Machine-learning estimates for possibly hypothetical materials.

According to ML-r2SCAN, K2Rb2Pb3S8 [P-3m1] has an energy of cohesion of 3.13 eV/atom.
According to ML-r²SCAN+rVV10, C6H20BGaO [P-1] has an energy of cohesion of 3.86 eV/atom.
According to ML-r²SCAN+rVV10, C10H7BrClTaO [P-1] has an energy of cohesion of 5.39 eV/atom.
At the ML-r²SCAN+rVV10 level, CuMgAsS4 [Pna21] shows an energy of cohesion of 3.65 eV/atom.
According to ML-r²SCAN+rVV10, CsCuTe2 [I-42d] has an energy of cohesion of 2.98 eV/atom.
At the ML-r2SCAN level, KTlInBiF8 [C2/c] shows an energy of cohesion of 3.87 eV/atom.
At the ML-r²SCAN+rVV10 level, CsHgTaBr6 [P312] shows an energy of cohesion of 3.15 eV/atom.
According to ML-r2SCAN, Hf6PdCo [Amm2] has an energy of cohesion of 6.07 eV/atom.
At the ML-r2SCAN level, PtSi26As27 [F-43m] shows an energy of cohesion of 3.85 eV/atom.
At the ML-r²SCAN+rVV10 level, PtSe [C2/m] shows an energy of cohesion of 4.76 eV/atom.
According to ML-r2SCAN, Li4Zr3Co12Ge4B2 [Immm] has an energy of cohesion of 4.61 eV/atom.
According to ML-r²SCAN+rVV10, Ti6H3Cl3O2 [P212121] has an energy of cohesion of 4.84 eV/atom.
According to ML-r2SCAN, Mg5Zr2Ti3Ir5Pt5 [C2/m] has an energy of cohesion of 5.84 eV/atom.
According to ML-r2SCAN, SrRu2CuO6 [P312] has an energy of cohesion of 5.00 eV/atom.
At the ML-r2SCAN level, TiPt2Au [I4/mmm] shows an energy of cohesion of 5.58 eV/atom.
According to ML-r2SCAN, Sr8Hf2Ta19Ti19Co2Sb21S8 [Imm2] has an energy of cohesion of 5.29 eV/atom.
At the ML-r2SCAN level, Sr3NiO4 [P63/mmc] shows an energy of cohesion of 5.10 eV/atom.
According to ML-r2SCAN, Ba3Gd2UO9 [P-3m1] has an energy of cohesion of 6.43 eV/atom.
According to ML-r2SCAN, MnPdAl [I4mm] has an energy of cohesion of 4.18 eV/atom.
According to ML-r2SCAN, Ti5ZnAl3N2 [Cmcm] has an energy of cohesion of 5.11 eV/atom.
According to ML-r2SCAN, DyAg4Si2 [Cmmm] has an energy of cohesion of 3.88 eV/atom.
According to ML-r2SCAN, V32Ge15C [Cm] has an energy of cohesion of 4.91 eV/atom.
At the ML-r²SCAN+rVV10 level, Bi2RuO5 [P21/c] shows an energy of cohesion of 4.48 eV/atom.
At the ML-r²SCAN+rVV10 level, K2ZnSn2Se6 [P4/ncc] shows an energy of cohesion of 3.27 eV/atom.
According to ML-r2SCAN, CoSi26N27 [C2] has an energy of cohesion of 5.91 eV/atom.
According to ML-r2SCAN, FeNi6W [P4/mmm] has an energy of cohesion of 5.11 eV/atom.
At the ML-r²SCAN+rVV10 level, In8Se [I4/mmm] shows an energy of cohesion of 2.64 eV/atom.
At the ML-r2SCAN level, InZrN2 [R-3m] shows an energy of cohesion of 5.29 eV/atom.
At the ML-r2SCAN level, Ba3Sc2Ga2 [Pbcm] shows an energy of cohesion of 3.14 eV/atom.
According to ML-r²SCAN+rVV10, CdSi2O5 [P-3m1] has an energy of cohesion of 5.67 eV/atom.
At the ML-r2SCAN level, ZnCo10F8 [C2/m] shows an energy of cohesion of 4.00 eV/atom.
At the ML-r2SCAN level, Mg6Pd5As [Immm] shows an energy of cohesion of 3.42 eV/atom.